Surrogate-model predictions

| Formula | Functional | Remark | Work of separation [J/m²] |
|---|---|---|---|
| monoclinic GdNbO₄(221̄) on a triclinic Bi₄O₇(010) substrate | ML-estimated r2SCAN+rVV10 | - | 0.5 |
| hexagonal Ru₂B₃(101̄2) on a MAX-phase Ti₂AlN(101̄0) substrate | ML-estimated r2SCAN+rVV10 | - | 3.9 |
| trigonal NiTe₂(0001) on a cubic LiBr(100) substrate | ML-estimated r2SCAN+rVV10 | this method failed a lab check: work of separation | 0.2 |
| rhombohedral NaHF₂(112̄0) on a trigonal BaMg₂As₂(0001) substrate | ML-estimated r2SCAN+rVV10 | - | 0.7 |
| TaN(101̄1) [P6̄2m] on a rhombohedral NaNO₃(101̄1) substrate | ML-estimated r2SCAN+rVV10 | this method failed a lab check: work of separation | 1.1 |
| I41/amd ScVO4(101) on Pm-3m BaZrO3(100) | ML-estimated r2SCAN+rVV10 | - | 1.3 |
| cubic NbC(100) on a monoclinic Pt₃Si(101̄) substrate | ML-estimated r2SCAN+rVV10 | - | 2.3 |
| tetragonal MnIr(112) on a trigonal Ge₂Sb₂Te₅(0001) substrate | ML-estimated r2SCAN+rVV10 | this method failed a lab check: work of separation | 1.7 |
| orthorhombic Ag₂BaSnS₄(001) on a tetragonal CaO₂(001) substrate | ML-estimated r2SCAN+rVV10 | - | 0.3 |
| hexagonal WC(112̄0) on a trigonal MgI₂(0001) substrate | ML-estimated r2SCAN+rVV10 | this method failed a lab check: work of separation | 0.4 |
| P-3m1 BaMg2P2(0001) on Fm-3m K2Pt(110) | ML-estimated r2SCAN+rVV10 | - | 0.7 |
| cubic YIr₂(110) on a cubic YH₂(110) substrate | ML-estimated r2SCAN+rVV10 | - | 3.1 |
| hexagonal WC(101̄1) on an α-BiNbO₄(010) substrate | ML-estimated r2SCAN+rVV10 | this method failed a lab check: work of separation | 1.2 |
| P6322 Ni3N(11-21) on Im-3m Nb(110) | ML-estimated r2SCAN+rVV10 | - | 4.9 |
| C2/m Ni3Sn4(001) on P6/mmm VB2(10-12) | ML-estimated r2SCAN+rVV10 | - | 3.3 |
| rhombohedral AlF₃(011̄2) on a cubic BeS(100) substrate | ML-estimated r2SCAN+rVV10 | - | 1.5 |